Estimates, from a fitted model

For each compound: ML-estimated Debye temperature [kelvins]; ML-estimated volume per atom [Å³]
Ga₀.₅Al₀.₅ 324, 17.9
KZrTlS₃ 210, 26
As2Au 225, 20
LiRh₂Ge 400, 12.6
Sr₃Al₂ 219, 36
SrCuGe₃ 307, 20
NaBrO2 236, 16.3
BaPt₂P₂ 249, 20
EuCd₃ 183, 25
GdV₁₃ 348, 15.0
Al6Zn2H11I2Cl5O3 222, 18.5
MgMn2P2 389, 16.8
Zr₅Ga₄ 334, 19.4
Pr2BPt3 212, 18.5
CuTe₃.₉Ir₂S₀.₁ 160, 23
NbOsGa 328, 15.5
ZnAsPd 225, 16.3
Fe0.17Rh1.83 447, 13.7
Ag2P3 265, 19.0
Fe₃Ir 354, 12.9
Ti4Au2C 315, 15.0
MnZn₇ 321, 14.8
Mn₂ZnSb₂ [No. 139] 225, 23
SrMnFeP₂ 360, 17.9
TbGa₂Pt₃ 277, 17.4
Ge₄Te₁₆Pd₃ 166, 28
Nd₂Ir₃S₄ 260, 18.8
K2Sr3Ni6Hg2Sb8 203, 25
Cs₆Na₂SiW₄O₁₈ 229, 18.7
Y₂NiGa₈ 333, 18.0
Al₅Rh₂ 500, 14.9
Ce₂W₃S₁₂ 220, 24